# Machine-learning estimates for materials that may not exist (not simulated directly)

[ML-r²SCAN with HSE06's shift] amorphous Ge76Ti14Zr6Ta4 oxide (remark: a learned potential made the glass; this method failed a lab check): predicted Tauc gap = 4.92 eV